A fitted model's guesses for known or invented materials.

compound & symmetry & functional & V_d \\
\hline
tetragonal ordered Rb0.5Li0.5OH & I4/m & ML-r²SCAN shifted to the HSE06 gap & 62.0 \\
monoclinic KPb2IO6 & P21/c & ML-r²SCAN shifted to the HSE06 gap + SOC & 20.9 \\
orthorhombic OH4N2S & Pnma & ML-r²SCAN+rVV10 shifted to the HSE06 gap & 37.2 \\
triclinic Pb12H8CdN2O5 & P-1 & ML-r²SCAN+rVV10 shifted to the HSE06 gap & 7.6 \\
tetragonal CaMgBiI & I41/amd & ML-r²SCAN shifted to the HSE06 gap + SOC & 6.7 \\
triclinic Rb3Be6Al3In6Ga2F36 & P1 & ML-r²SCAN shifted to the HSE06 gap & 24.4 \\
Ca3YMn3O3(NiO3)4 & Pm & ML-r²SCAN+U shifted to the HSE06 gap & 8.4 \\
monoclinic CsPO2N5 & P21/c & ML-r²SCAN shifted to the HSE06 gap & 26.4 \\
orthorhombic FeNiC16O10F8 & Pmc21 & ML-r²SCAN+rVV10 shifted to the HSE06 gap & 27.7 \\
YCuF4 & I41/a & ML-r²SCAN shifted to the HSE06 gap & 46.9 \\
monoclinic Lu2PbI3Cl5 & C2/m & ML-r²SCAN+rVV10 shifted to the HSE06 gap & 19.1 \\
FeNiVO(PO4)2 & Pnma & ML-r²SCAN+U shifted to the HSE06 gap & 18.0 \\
triclinic Mg7(SO4)2(OH)10 & P-1 & ML-r²SCAN shifted to the HSE06 gap & 88 \\
orthorhombic Gd3UO4Cl4 & Pmm2 & ML-r²SCAN+U shifted to the HSE06 gap & 20.2 \\
rhombohedral Ag3TaSeS3 & R3m & ML-r²SCAN+rVV10 shifted to the HSE06 gap & 11.3 \\
monoclinic Zn2SbN3 & Cc & ML-r²SCAN+rVV10 shifted to the HSE06 gap & 10.1 \\
orthorhombic Mg2TeO5 & Cmcm & ML-r²SCAN shifted to the HSE06 gap & 43.7 \\
triclinic C18H16S4 & P-1 & ML-r²SCAN+rVV10 shifted to the HSE06 gap & 10.2 \\
tetragonal FrAgF4 & P4/mbm & ML-r²SCAN shifted to the HSE06 gap & 19.3 \\
cubic K12As3IrO12 & P213 & ML-r²SCAN+rVV10 shifted to the HSE06 gap & 18.9 \\
triclinic Ga9H10ClNO5S & P-1 & ML-r²SCAN+rVV10 shifted to the HSE06 gap & 19.4 \\
KCdInF6 & P42nm & ML-r²SCAN shifted to the HSE06 gap & 74 \\
orthorhombic Li3AlS3 & Pnma & ML-r²SCAN shifted to the HSE06 gap & 26.2 \\
monoclinic Ag5LaF8 & C2 & ML-r²SCAN shifted to the HSE06 gap & 25.7 \\